Rb(NH3)2Cl in Ibam by ML-r2SCAN+rVV10 -> conduction-band effective mass 0.46 m_0
AlAuK$_{6}$Pt$_{3}$Te$_{11}$Zn$_{2}$ in Cmc2$_{1}$, no. 36 by ML-r2SCAN+rVV10 -> conduction-band effective mass 0.48 m_0
Cs$_{3}$LiNp$_{2}$S$_{6}$ in C2/m, no. 12 by ML-r2SCAN+rVV10 -> conduction-band effective mass 12.3 m_0
InMnO$_{18}$Sn$_{6}$Sr$_{6}$ in P-1, no. 2 by ML-r2SCAN+U -> conduction-band effective mass 0.49 m_0
GaSb3S6 in P21/m by ML-r2SCAN+rVV10 -> conduction-band effective mass 0.55 m_0
Br$_{7}$Ge$_{2}$Rb$_{3}$ in P2$_{1}$/c, no. 14 by ML-r2SCAN+rVV10 -> conduction-band effective mass 0.74 m_0
Be$_{10}$Mg$_{2}$N$_{7}$P in P1, no. 1 by ML-DFT (r2SCAN) -> conduction-band effective mass 0.59 m_0
CsTl3PO3F in P21/c by ML-r2SCAN+rVV10 -> conduction-band effective mass 0.59 m_0
CsLi$_{2}$NaO$_{6}$SiTi in P1, no. 1 by ML-DFT (r2SCAN) -> conduction-band effective mass 8.5 m_0
B$_{3}$Ba$_{4}$DyO$_{10}$ in Cm, no. 8 by ML-r2SCAN+rVV10 -> conduction-band effective mass 0.68 m_0
Br$_{2}$Se$_{3}$Zn$_{4}$ in I-4m2, no. 119 by ML-r2SCAN+rVV10 -> conduction-band effective mass 0.204 m_0
MgN$_{4}$Si$_{2}$Zn in Pc, no. 7 by ML-DFT (r2SCAN) -> conduction-band effective mass 0.34 m_0
CuPu$_{2}$S$_{4}$Tl in Cmcm, no. 63 by ML-DFT (r2SCAN) -> conduction-band effective mass 5.0 m_0
Ba$_{3}$F$_{2}$O$_{13}$Si$_{3}$TiTl$_{2}$ in P-1, no. 2 by ML-DFT (r2SCAN) -> conduction-band effective mass 0.83 m_0
Mg$_{5}$Se$_{4}$Te in I-4, no. 82 by ML-DFT (r2SCAN) -> conduction-band effective mass 0.224 m_0
BeO$_{3}$S in Pbca, no. 61 by ML-DFT (r2SCAN) -> conduction-band effective mass 2.20 m_0